# Neural-network predictions for materials that may not exist (not first-principles results)

Formula; Space group; System; Theory; Result
Cd2 Mg6 S7 Se1; P-4m2, no. 115; -; ML-r2SCAN; κ_L (avg., isotopically pure, 300 K, r2SCAN-BTE) 10 W/m-K
MgInCH; R-3m, no. 166; temperature: 300; ML-r2SCAN; κ_L (avg., isotopically pure, 300 K, r2SCAN-BTE) 5 W/m-K
Ba2 Ca2 Ga1 Mg1 Te6; Pmmm, no. 47; T = 300 K; ML-r2SCAN; isotopically pure lattice thermal conductivity 0.8 W/m-K
Cd1 La2 S4; R3, no. 146; T = 300 K; ML-r²SCAN+rVV10; isotopically pure lattice thermal conductivity 1.1 W/m-K